Q: What does ML-r²SCAN give for the (41-50) surface of Al3Fe3Co2Si3C (R-3m)?
A: The work function is 4.65 eV.

Task: estimate the ML-r²SCAN result for the (011) face of La3Al2 intermetallic (Immm).
Answer: work function 2.73 eV

Q: What does ML-GGA-PBEsol give for the (01-18) face of TiNi intermetallic (R3m)?
A: The work function is 4.08 eV.

Task: estimate the ML-r²SCAN result for the (111) face of HfZrGa intermetallic (Fmmm).
Answer: work function 3.72 eV

Task: estimate the ML-r²SCAN result for the (5-4-13) surface of PtHf8 (R-3).
Answer: work function 3.75 eV

Q: What does ML-r²SCAN give for the (130) face of CoBi2 intermetallic (Pnnm)?
A: The work function is 4.22 eV.

Task: estimate the ML-r²SCAN result for a (010)-oriented Sc4SnSbO surface (Cmcm).
Answer: work function 3.13 eV

Task: estimate the ML-GGA-PBEsol result for the (001) face of CaRhSn intermetallic (Pnma).
Answer: work function 2.97 eV

Q: What does ML-GGA-PBEsol give for the (101) surface of Ba3Sr3La2O8 (I4/mmm)?
A: The work function is 2.57 eV.

Q: What does ML-r²SCAN give for the (221) face of palladium bromide (Pd4Br) (Pm-3m)?
A: The work function is 4.88 eV.

Task: estimate the ML-r²SCAN result for the (130) surface of Zr5O6 (Cmcm).
Answer: work function 2.68 eV

Task: estimate the ML-r²SCAN result for a (01-12)-oriented Ca2In3Ga2SiAg surface (P-3m1).
Answer: work function 3.79 eV

Q: What does ML-r²SCAN give for the (010) face of CoAg4Au7 intermetallic (Aea2)?
A: The work function is 4.78 eV.

Task: estimate the ML-r2SCAN+rVV10 result for the (231) face of strontium tin bismuth antimonide (Sr8Sn7Bi14Sb3) (Amm2).
Answer: work function 3.89 eV

Q: What does ML-r²SCAN give for the (130) face of hafnium gallium nitride (Hf6GaN4) (Cmcm)?
A: The work function is 3.31 eV.

Q: What does ML-r²SCAN give for a (001)-oriented TiFe6Pd2PtC surface (Cmcm)?
A: The work function is 4.63 eV.